Surrogate-model predictions

With ML-predicted HSE06, we obtain for Mg on B's site next to a vacancy of N in cubic BN a binding energy (positive if they attract) (Mg_B(-1) + v_N(-1) → Mg_B–v_N(-2)) of 2.33 eV.
Calculations on the Fe_Al-S_O complex in θ-Al2O3 with estimated HSE06 yield a binding energy (positive if they attract) (Fermi level at the conduction band's bottom) of 0.67 eV.